Estimates, from a fitted model

For each compound: ML-estimated Debye temperature [K]; ML-estimated melting point [K]
RhZn5Yb is 287, 1204
Nb19.38Er1.02Ru5.7Ge3.9 is 375, 2094
AuCuC2 (#187) is 258, 1094
Pt3Ti7 is 337, 1812
RuVDyO is 322, 1887
AsSeCr (#129) is 280, 1226
Zn3NiY (#65) is 331, 1172
Hg2ZnGe2S7 is 222, 1017
Pd0.6Rh0.4 is 365, 1822
Hf3Al0.85Ag0.15 is 248, 1771
YSAs2 is 328, 1574
Al0.9Cd0.0015Mg0.0285S0.07 is 436, 990
MgRhCe4 (#216) is 158, 877
fluorine is 157, 78.0
Pt2NiLi (#225) is 284, 1475
CaHgSn0.95Al0.05 is 206, 1033